| Formula | Space group | Method | ε(0) |
|---|---|---|---|
| CuGa3O5 | P-6m2 | ML-r²SCAN+U and HSE06 | 9.8 |